Rough figures, taken from calculations and perturbed at random.

Next is a bilayer with SnS2 on top of BiTeBr (remark: this method failed a lab check: barrier for holes), where approximate r2SCAN+rVV10 with HSE06 band edges puts the valence band offset of BiTeBr with respect to SnS2 at 0.93 eV.
The electron injection barrier for I-4 Ni3P(101) on Cmc21 Si2N2O(010) (remark: this method failed a lab check: a barrier's change between two metals on one substrate), according to approximate r2SCAN+rVV10 with HSE06 band edges, is 4.2 eV.
Property: migration barrier in the (0 0 1) plane; system: migration of the O interstitial in hexagonal BN (P6_3/mmc, neutral); approximate r2SCAN value: about 0.35 eV.
For reference, the approximate r2SCAN ΔE_seg (Si0.5Ge0.5 bulk → interface) for S in place of Ge or Si at the interface of Si0.5Ge0.5 on Si(111) (0.65×10¹⁴ per cm²) (remark: the alloy is an ordered stand-in) is about -0.09 eV.
For the Zn_Ga–Mg_Ga pair in beta-Ga2O3 (C2/m), we find the approximate HSE06 pair binding energy (neutral pair from neutral constituents, energy released on pairing) to be 0.6 eV.
